Values estimated by a neural network for materials that may not exist (not simulated directly).

ML-r2SCAN meta-GGA run on amorphous (TiO2)0.42(MgO)0.34(ZrO2)0.24 (remark: a learned potential made the glass) finished: low-frequency dielectric constant = 21.4
ML-r2SCAN meta-GGA run on amorphous Ge30Se70 (at.%) (remark: a learned potential made the glass) finished: low-frequency dielectric constant = 7.8
ML-r2SCAN meta-GGA run on amorphous Si55Zr33Co12 oxide (remark: a learned potential made the glass) finished: low-frequency dielectric constant = 8.5
ML-r2SCAN meta-GGA run on amorphous Ta4Te64S32 (at.%) (remark: a learned potential made the glass) finished: low-frequency dielectric constant = 29.3
ML-r2SCAN meta-GGA run on amorphous (SiO2)0.907(La2O3)0.093 (remark: a learned potential made the glass) finished: low-frequency dielectric constant = 6.48
ML-r2SCAN meta-GGA run on amorphous Al0.76Si0.24O0.648N0.648 (remark: a learned potential made the glass) finished: low-frequency dielectric constant = 9.1
ML-r2SCAN meta-GGA run on amorphous Sn56Ga28Zn16 oxide (remark: a learned potential made the glass) finished: low-frequency dielectric constant = 13.9
ML-r2SCAN meta-GGA run on amorphous Al53Hf30Si17 oxynitride with 50% N (remark: a learned potential made the glass) finished: low-frequency dielectric constant = 13.3
ML-r2SCAN meta-GGA run on amorphous (Al2O3)0.336(B2O3)0.246(SiO2)0.361(Na2O)0.057 (remark: a learned potential made the glass) finished: low-frequency dielectric constant = 5.39
ML-r2SCAN meta-GGA run on amorphous Hf54Ta35Si11 oxide (remark: a learned potential made the glass) finished: low-frequency dielectric constant = 16.1
ML-r2SCAN meta-GGA run on amorphous Si0.59Ca0.34Zr0.07O1.539N0.081 (remark: a learned potential made the glass) finished: low-frequency dielectric constant = 8.3
ML-r2SCAN meta-GGA run on amorphous (ZnO)0.579(In2O3)0.258(SnO2)0.164 (remark: a learned potential made the glass) finished: low-frequency dielectric constant = 15.0